Estimates, from a fitted model

# ML-estimated band gap [eV]; ML-estimated optical dielectric constant; ML-estimated average volume per atom [Å³ per atom]; ML-estimated formation enthalpy [eV/atom]
AgS7Sc3Si | 2.24, 6.7, 19.5, -1.58
AsFeO4Sm | 2.10, 4.05, 13.8, -2.33
LiO2Tm (Fm-3m) | 6.16, 3.34, 12.3, -3.27
Cl3In (C2/m) | 5.15, 3.14, 27, -1.41
Ag2Gd0.1Bi0.9Br5 | 2.34, 5.1, 30, -0.69
CaTa2V2O11 | 2.61, 4.14, 14.2, -2.88
BiBrCaO2 | 3.45, 4.21, 20, -2.10
K1.5Tl0.5Te | 1.90, 4.64, 40, -0.92
Br4Cu2Hg | 2.19, 4.60, 27, -0.59
CaCu3S12Ti4 | 0.35, 13.0, 18.2, -1.24
CdSb2Sn | 0.09, 16.9, 34, -0.05
Eu6S5Se | 1.72, 5.7, 27, -2.43
Li1.4Na0.6SiIn2Se6 (Cc) | 2.62, 5.4, 26, -0.87
CaS0.95O0.05 | 4.52, 4.45, 23, -2.49
O8Si2VY | 3.44, 3.60, 11.7, -3.12
Al4AsCdSSb3 (R3m) | 1.45, 8.8, 27, -0.44
Cs2AgBiBr1.31I4.69 (Fm-3m) | 1.97, 5.5, 42, -1.03
Sr2BaCl2O2 (I4/mmm) | 5.28, 3.23, 23, -3.07
Cu1.001Ga3.986Cr0.4Se8.613 | 1.42, 7.3, 24, -0.67
Bi0.77Sb1.23Te2S | 0.32, 28.4, 30, -0.19
ZnCu2Sn0.03Ge0.97S4 | 2.09, 6.9, 18.8, -0.58
O4PTa | 3.66, 3.68, 12.6, -2.78
Fe(IO3)2 | 2.31, 4.62, 14.5, -0.69
BiFe0.99Ni0.01O3 (R3c) | 2.23, 6.7, 12.5, -1.49